Approximate values from a learned model (not simulated directly):

La<sub>6</sub>Hf<sub>2</sub>GeS<sub>6</sub>O<sub>8</sub> (space group No. 17) by ML-r²SCAN => hole mass (along c) 2.46 m_e
Sc<sub>6</sub>Pd<sub>5</sub>In (space group No. 71) by ML-r²SCAN => colour CIELAB (L*) 67.1
In2ScSb3 (space group I-4m2) by ML-HSE06 => reflectance below the gap 0.317
(100)-oriented L21 Rh<sub>2</sub>TiSn surface by ML-r²SCAN => tensile surface stress averaged over directions 2.41 N/m
HfSc2RuN (space group P4/mmm) by ML-r²SCAN => cohesive energy with spin-orbit coupling 6.07 eV/atom
TlLi<sub>2</sub>AsO<sub>4</sub> (space group No. 121) by ML-HSE06 => estimated least direct gap with spin-orbit coupling 4.59 eV
BrCrF<sub>6</sub> (space group No. 148) by ML-r2SCAN+U => formation energy with spin-orbit coupling -2.06 eV/atom
DyAlGe<sub>3</sub> (space group No. 42) by ML-r²SCAN => colour CIELAB (L*) 82.1
Mo3B2 (space group P4/mbm) by ML-r²SCAN => cohesive energy with spin-orbit coupling 6.31 eV/atom
Cs2TiO(As2O7) (space group P212121) by ML-r2SCAN+SOC => r2SCAN gap with the coupling 4.07 eV
melt-quenched amorphous Ge<sub>7</sub>Sb<sub>17</sub>Se<sub>76</sub> (at.%) by ML-r2SCAN+rVV10 (remark: a learned potential made the glass) => mean coordination 2.4
CuMg<sub>5</sub>Br<sub>12</sub> (space group No. 12) by ML-r2SCAN+rVV10 shifted to the HSE06 gap => refractive index at 589 nm 1.97
La<sub>5</sub>Er<sub>5</sub>Cu<sub>2</sub>Te<sub>10</sub>S<sub>2</sub> (space group No. 71) by ML-r2SCAN+rVV10 => mean interband ε2 from 800 to 2500 nm 11.2
CaRuTeO<sub>6</sub> (space group No. 102) by ML-r²SCAN => magnon bandwidth 12.7 meV
LaFe2SnP (space group C2/m) by ML-r²SCAN => elastic constant (C33) 134 GPa
melt-quenched amorphous (SiO<sub>2</sub>)<sub>0.37</sub>(ZnO)<sub>0.29</sub>(HfO<sub>2</sub>)<sub>0.17</sub>(TiO<sub>2</sub>)<sub>0.17</sub> by ML-r2SCAN+rVV10 (remark: a learned potential made the glass) => mean bond length 1.883 Å